Approximate values from a learned model for known or invented materials

[ML-r2SCAN+rVV10] HfTlLiCl6 [P-31c, No. 163]: formation enthalpy = -1.99 eV atom⁻¹
[ML-DFT-r2SCAN] Hg in Ni at 600 K: free energy of grain boundary segregation = -0.80 eV
[ML-r2SCAN+rVV10] amorphous GeGaOxNy (Ge:Ga = 91:9, O:N = 50:50) (remark: a learned potential made the glass): formation energy = -0.96 eV atom⁻¹
[ML-r2SCAN+rVV10 with HSE06 band edges] film of germanium (110) (Fd-3m) on potassium bromide (110) (Fm-3m): valence-band offset (Ge minus KBr) = 3.49 eV
[ML-DFT-r2SCAN] Zr [P6_3/mmc, No. 194], dilute Pd dopant: enthalpy of solution from the pure element = -0.47 eV
[ML-DFT-HSE06] FrBiTe2O8 [R-3, No. 148]: estimated E_gap = 3.47 eV
[ML-r2SCAN+rVV10 with HSE06 band edges] tungsten carbide (10-11) (P-6m2) on top of Sr3BiN (110) (Pm-3m) (remark: this method failed a lab check): barrier height ΦBn = 0.35 eV
[ML-DFT-r2SCAN] NaKGeO3 [Pna2_1, No. 33]: average linear thermal expansion coefficient at 300 K = 19.7 ppm/°C